- cubic ScAl3(111) on an orthorhombic MgTe2O5(001) substrate: ML-r2SCAN+rVV10 with HSE06 band edges (remark: this method failed a lab check) Schottky barrier to the conduction band 1.64 eV
- I41md NbP(001) on F-43m InP(110): ML-r2SCAN+rVV10 with HSE06 band edges (remark: this method failed a lab check) Schottky barrier to the conduction band 0.56 eV
- cubic LaMg2(111) on an orthorhombic Ca2Sn(001) substrate: ML-r2SCAN+rVV10 with HSE06 band edges (remark: this method failed a lab check) Schottky barrier to the conduction band 0.34 eV
- fcc Al(100) on a tetragonal SrCu2O2(100) substrate: ML-r2SCAN+rVV10 with HSE06 band edges (remark: this method failed a lab check) Schottky barrier to the conduction band 1.45 eV
- rutile RuO2(101) on a cubic GeTe(111) substrate: ML-r2SCAN+rVV10 with HSE06 band edges (remark: this method failed a lab check) Schottky barrier to the conduction band 0.42 eV
- C15 YPt2(100) on an orthorhombic Sb2S3(100) substrate: ML-r2SCAN+rVV10 with HSE06 band edges (remark: this method failed a lab check) Schottky barrier to the conduction band 0.65 eV
- cubic BaMoO3(110) on a hexagonal Mg3BN3(10-10) substrate: ML-r2SCAN+rVV10 with HSE06 band edges (remark: this method failed a lab check) Schottky barrier to the conduction band 0.88 eV
- WC-type MoP(10-10) on a cubic InSb(110) substrate: ML-r2SCAN+rVV10 with HSE06 band edges (remark: this method failed a lab check) Schottky barrier to the conduction band -0.28 eV
- cubic RuAl(100) on a tetragonal Cu2ZnGeSe4(001) substrate: ML-r2SCAN+rVV10 with HSE06 band edges (remark: this method failed a lab check) Schottky barrier to the conduction band 0.17 eV
- rutile IrO2(100) on an emplectite BiCuS2(100) substrate: ML-r2SCAN+rVV10 with HSE06 band edges (remark: this method failed a lab check) Schottky barrier to the conduction band 0.47 eV
- Cmmm Nb5B6(010) on Fm-3m NaCl(100), fit 2: ML-r2SCAN+rVV10 with HSE06 band edges (remark: this method failed a lab check) Schottky barrier to the conduction band 1.07 eV
- fcc Au(110) on an orthorhombic ZnSb(100) substrate: ML-r2SCAN+rVV10 with HSE06 band edges (remark: this method failed a lab check) Schottky barrier to the conduction band 0.66 eV
- tetragonal W5Si3(110) on a hexagonal ZnO(11-20) substrate: ML-r2SCAN+rVV10 with HSE06 band edges (remark: this method failed a lab check) Schottky barrier to the conduction band -0.05 eV
- hexagonal Hf2S(0001) on a cubic SrTiO3(100) substrate: ML-r2SCAN+rVV10 with HSE06 band edges (remark: this method failed a lab check) Schottky barrier to the conduction band 0.08 eV
- hexagonal HfB2(10-11) on a tetragonal PbTiO3(100) substrate: ML-r2SCAN+rVV10 with HSE06 band edges (remark: this method failed a lab check) Schottky barrier to the conduction band 0.41 eV
- rutile RuO2(101) on a hexagonal SrIn2P2(0001) substrate: ML-r2SCAN+rVV10 with HSE06 band edges (remark: this method failed a lab check) Schottky barrier to the conduction band 0.93 eV
- Fm-3m TbTe(100) on Cmcm BaPdS2(110): ML-r2SCAN+rVV10 with HSE06 band edges (remark: this method failed a lab check; 4f levels left out) Schottky barrier to the conduction band -0.04 eV
- cubic YSb(100) on a tetragonal ZrO2(101) substrate: ML-r2SCAN+rVV10 with HSE06 band edges (remark: this method failed a lab check) Schottky barrier to the conduction band 1.21 eV
- P6/mmm MgB2(0001) on Pmc21 InGaN2(010) [wurtzite (10-10)]: ML-r2SCAN+rVV10 with HSE06 band edges (remark: this method failed a lab check) Schottky barrier to the conduction band -0.08 eV
- AuCu3-type TmIn3(110) on an orthorhombic Gd3NbO7(010) substrate: ML-r2SCAN+rVV10 with HSE06 band edges (remark: this method failed a lab check; 4f levels left out) Schottky barrier to the conduction band 0.77 eV
- tetragonal Ba2Nb5O9(001) on a tetragonal Ca4Sb2O(001) substrate: ML-r2SCAN+rVV10 with HSE06 band edges (remark: this method failed a lab check) Schottky barrier to the conduction band 1.01 eV
- Pm-3m LuMg(100) on I4/mmm Sr2TiO4(001): ML-r2SCAN+rVV10 with HSE06 band edges (remark: this method failed a lab check) Schottky barrier to the conduction band -0.06 eV
- rutile IrO2(110) on a rhombohedral NaNO3(0001) substrate: ML-r2SCAN+rVV10 with HSE06 band edges (remark: this method failed a lab check) Schottky barrier to the conduction band 2.05 eV
- orthorhombic Pd7Se4(100) on an orthorhombic CaTiO3(100) substrate: ML-r2SCAN+rVV10 with HSE06 band edges (remark: this method failed a lab check) Schottky barrier to the conduction band 0.67 eV
- cubic MgPd(110) on a cubic CaS(100) substrate: ML-r2SCAN+rVV10 with HSE06 band edges (remark: this method failed a lab check) Schottky barrier to the conduction band 0.80 eV
- P6/mmm HfB2(0001) on Cmcm Ta3N5(110): ML-r2SCAN+rVV10 with HSE06 band edges (remark: this method failed a lab check) Schottky barrier to the conduction band 0.13 eV
- monoclinic Ta2Te3(20-1) on a trigonal SiO2(01-11) substrate: ML-r2SCAN+rVV10 with HSE06 band edges (remark: this method failed a lab check) Schottky barrier to the conduction band 3.36 eV
- orthorhombic Hf3AlN(001) on a tetragonal AgGaSe2(101) substrate: ML-r2SCAN+rVV10 with HSE06 band edges (remark: this method failed a lab check) Schottky barrier to the conduction band 0.13 eV
- hexagonal Ti(0001) on an orthorhombic AlInN2(100) [wurtzite (11-20)] substrate, fit 2: ML-r2SCAN+rVV10 with HSE06 band edges (remark: this method failed a lab check) Schottky barrier to the conduction band 0.27 eV
- orthorhombic TiGe2(001) on an orthorhombic Au2O3(010) substrate: ML-r2SCAN+rVV10 with HSE06 band edges (remark: this method failed a lab check) Schottky barrier to the conduction band 1.18 eV
- hexagonal Ti2AlC(0001) on a monoclinic LuNbO4(010) substrate: ML-r2SCAN+rVV10 with HSE06 band edges (remark: this method failed a lab check) Schottky barrier to the conduction band 0.74 eV
- tetragonal TiAl(001) on a cubic PbS(100) substrate: ML-r2SCAN+rVV10 with HSE06 band edges (remark: this method failed a lab check) Schottky barrier to the conduction band 0.12 eV